Surrogate-model predictions for possibly hypothetical materials

Within ML-r²SCAN, Ca5Ge3O (No. 140) is found to have a ρ of 3.4 g/cm3. Fe13Ni10B6 (No. 225) was studied in ML-GGA-PBEsol, where its ρ equals 8.4 g/cm3. Within ML-r²SCAN+rVV10, CsNaPdCl4 (No. 47) is found to have a ρ of 3.2 g/cm3. CuCd2GaTe4 (No. 82) was studied in ML-HSEsol, where its ρ equals 6.0 g/cm3. Ag8SiS6 (No. 31) was studied in ML-r²SCAN+rVV10, where its ρ equals 6.2 g/cm3. Cs2PbZn2Se4 (No. 12) was studied in ML-r²SCAN+rVV10, where its ρ equals 5.7 g/cm3. Within ML-r²SCAN, Sr6MgZr(BO3)6 (No. 148) is found to have a ρ of 4.2 g/cm3. Within ML-r²SCAN, Y2Cr2Ga2C (No. 12) is found to have a ρ of 5.8 g/cm3. Ca4In3Ga4Ni3Pt3 (No. 164) was studied in ML-r²SCAN, where its ρ equals 7.7 g/cm3. GdY6Sc2Sb9 (C2/m) was studied in ML-r²SCAN+rVV10, where its ρ equals 6.0 g/cm3. Na4MnCrW2O12 (No. 1) was studied in ML-r²SCAN, where its ρ equals 5.9 g/cm3. Within ML-r²SCAN, CaZn2F6 (No. 62) is found to have a ρ of 4.4 g/cm3. CuCoMn4S8 (Pnma) was studied in ML-r²SCAN+rVV10, where its ρ equals 4.3 g/cm3. TlPb2LaSnSe4S (No. 186) was studied in ML-r²SCAN, where its ρ equals 6.7 g/cm3. Ac7Sc8OsO16 (No. 5) was studied in ML-r²SCAN, where its ρ equals 7.5 g/cm3. Within ML-r²SCAN, Sc4NiZn2Al (No. 166) is found to have a ρ of 4.6 g/cm3.